ML-r²SCAN predicts that triclinic Bi2OsO6 (No. 2) has a maximum on-site magnetic moment of 0.55 Bohr magnetons.

ML-r²SCAN gives trigonal RhAgIrGa2 (No. 143) a localized surface plasmon resonance quality factor −ε_1/ε_2 at 633 nm of 0.08.